At the ML-r²SCAN+U+rVV10 level, Nb6Tl2V5SCl29 in P213 shows an effective hole mass for density of states calculations of 10.2 mₑ.

According to ML-r²SCAN+U, Ni30TiMnO32 in P4/mmm has an effective hole mass for density of states calculations of 6.2 mₑ.

At the ML-r²SCAN+U level, HgAl2Sb2(PO4)6 in R-3 shows an effective hole mass for density of states calculations of 11.2 mₑ.

At the ML-r²SCAN+U level, Al3Ti4Ta2NbO20 in R-3m shows an effective hole mass for density of states calculations of 3.36 mₑ.

According to ML-DFT (r2SCAN), Ca2YVN4 in P2/m has an effective hole mass for density of states calculations of 0.95 mₑ.

According to ML-DFT (r2SCAN), Cu2PbSiS4 in Pc has an effective hole mass for density of states calculations of 2.44 mₑ.

At the ML-r²SCAN+rVV10 level, KMnSe2 in P-1 shows an effective hole mass for density of states calculations of 4.8 mₑ.

According to ML-r²SCAN+rVV10, C5H7N3O2Te in P21/c has an effective hole mass for density of states calculations of 4.9 mₑ.

According to ML-r²SCAN+U, GaTiI4 in C2/m has an effective hole mass for density of states calculations of 1.02 mₑ.

At the ML-r²SCAN+rVV10 level, Ba2Mn3S4 in Ibam shows an effective hole mass for density of states calculations of 5.0 mₑ.

At the ML-DFT (r2SCAN) level, CsTlMo2O8 in P-3m1 shows an effective hole mass for density of states calculations of 12.4 mₑ.

According to ML-r²SCAN+rVV10, Zn2TeBr3 in P21/c has an effective hole mass for density of states calculations of 3.85 mₑ.

According to ML-r²SCAN+U+rVV10, Ce14H28CoK2O20 in P-1 has an effective hole mass for density of states calculations of 19.6 mₑ.

According to ML-DFT (r2SCAN), K2Rb3IO6 in C2/m has an effective hole mass for density of states calculations of 16.4 mₑ.

According to ML-DFT (r2SCAN), Li4BeNi3Bi4F24 in P-1 has an effective hole mass for density of states calculations of 11.6 mₑ.

According to ML-r²SCAN+rVV10, Y4OsCl4 in P-3 has an effective hole mass for density of states calculations of 6.2 mₑ.

At the ML-DFT (r2SCAN) level, BaSbF5 in Pbcm shows an effective hole mass for density of states calculations of 6.8 mₑ.

At the ML-r²SCAN+rVV10 level, LaHfSbO6 in P21/c shows an effective hole mass for density of states calculations of 9.0 mₑ.

At the ML-r²SCAN+U level, KNaGdTmP2O9 in P-1 shows an effective hole mass for density of states calculations of 9.0 mₑ.

According to ML-r²SCAN+U, Sr6Mn10Mo3O30 in Pm has an effective hole mass for density of states calculations of 5.2 mₑ.

At the ML-r²SCAN+rVV10 level, C15H15TeN4O4 in P-1 shows an effective hole mass for density of states calculations of 8.6 mₑ.

According to ML-r²SCAN+rVV10, Fr2MnGeCl6 in Cmce has an effective hole mass for density of states calculations of 2.31 mₑ.

According to ML-r²SCAN+rVV10, K4CuAgSb2 in C2/m has an effective hole mass for density of states calculations of 3.44 mₑ.

At the ML-DFT (r2SCAN) level, K2SrCdF6 in P21/c shows an effective hole mass for density of states calculations of 14.0 mₑ.

At the ML-r²SCAN+U level, TaCu3O6 in R3 shows an effective hole mass for density of states calculations of 6.5 mₑ.

According to ML-DFT (r2SCAN), As2O5 in Cmcm has an effective hole mass for density of states calculations of 5.3 mₑ.

At the ML-r²SCAN+U level, GaSnF7 in R-3 shows an effective hole mass for density of states calculations of 19.4 mₑ.

According to ML-DFT (r2SCAN), Na9Li8Ag3I4O24 in C2/m has an effective hole mass for density of states calculations of 9.3 mₑ.

At the ML-DFT (r2SCAN) level, LiZrRuSb in F-43m shows an effective hole mass for density of states calculations of 2.75 mₑ.

At the ML-DFT (r2SCAN) level, W2O3(SbO4)2 in P21/m shows an effective hole mass for density of states calculations of 6.9 mₑ.

At the ML-r²SCAN+rVV10 level, C15H13N3O2S in P-1 shows an effective hole mass for density of states calculations of 8.5 mₑ.

According to ML-r²SCAN+rVV10, CBr4 in P21/c has an effective hole mass for density of states calculations of 6.9 mₑ.